The (0001) surface of FeP3In6 (P-31c) was studied in ML-RPBE, where its DFT-RPBE OH adsorption energy equals 0.07 eV. a (10-12)-oriented Mn2FeIr9 surface (P-31m) was studied in ML-DFT-r2SCAN, where its r²SCAN ΔE_ads(F) equals -0.32 eV. Within ML-RPBE, a (101)-oriented TmPtSi surface (Pnma) is found to have a RPBE adsorption energy of O of -1.53 eV. Within ML-DFT-r2SCAN, the (110) surface of FeGa6CrO12 (C2/c) is found to have a DFT-r2SCAN H2O adsorption energy of -1.15 eV. Within ML-DFT-r2SCAN, a (100)-oriented YbNiGe surface (Pnma) is found to have a r²SCAN ΔE_ads(O) of -1.75 eV. Within an ML model of the study of adsorption in HSE06+D4 (starting from r²SCAN's structures), a (010)-oriented Hf15MoO16 surface (Cmmm) is found to have an E_ads(N) from HSE06+D4 of -2.18 eV. Within an ML model of the study of adsorption in HSE06 (starting from r²SCAN's structures), a (10-10)-oriented CuMn2O6 surface (P321) is found to have a fluorine adsorption energy calculated with the HSE06 hybrid functional of 1.46 eV. Within an ML model of the study of adsorption in HSE06+D4 (starting from r²SCAN's structures), a (110)-oriented La3Sc5O12 surface (Ia-3d) is found to have a ΔE_ads(OH) at the HSE06-D4 level of -0.56 eV. Within ML-RPBE, a (100)-oriented Mg2Nb3Cs13Te2 surface (P-4m2) is found to have a RPBE adsorption energy of H of -0.37 eV. a (001)-oriented TmFe2Ge2 surface (I4/mmm) was studied in ML-DFT-r2SCAN, where its r²SCAN ΔE_ads(H) equals -0.22 eV. a (10-10)-oriented LuMg2S3 surface (P-3m1) was studied in ML-RPBE, where its RPBE adsorption energy of N equals -0.31 eV. a (103)-oriented BaAg8Zn4 surface (I4/mmm) was studied in ML-BEEF-vdW, on RPBE's structures, where its ΔE_CO* (BEEF-vdW) equals -0.41 eV. The (10-11) surface of LaCo2Zn3 (P6/mmm) was studied in ML-DFT-r2SCAN, where its r²SCAN ΔE_ads(H) equals -0.65 eV. Within ML-RPBE, a (101)-oriented Hf6RhIr5 surface (C2/m) is found to have a RPBE adsorption energy of H of -0.64 eV. Within ML-DFT-r2SCAN, a (20-21)-oriented Na2Cs3AuSi2 surface (P6_3/mmc) is found to have a r²SCAN ΔE_ads(H) of -0.25 eV. Within ML-RPBE, a (01-15)-oriented Hg3C2 surface (R-3m) is found to have a RPBE adsorption energy of H of 0.38 eV.